Estimates for ideal, clean interfaces

According to ML-predicted r2SCAN+rVV10, hexagonal Nb3Se4(10-10)/orthorhombic Ag2O3(010) (remark: this method failed a lab check: work of separation) has a work of separation of 3.68 J/m².
According to ML-predicted r2SCAN+rVV10, Pm-3m Sc3InN(111) on P21/c Co2Al9(101) has a work of separation of 3.08 J/m².
At the ML-predicted r2SCAN+rVV10 level, rhombohedral HgIn(10-14)/hexagonal Er(10-10) shows a work of separation of 2.52 J/m².
At the ML-predicted r2SCAN+rVV10 level, tetragonal NbTe4(110)/cubic RbCl(100) (remark: this method failed a lab check: work of separation) shows a work of separation of 0.13 J/m².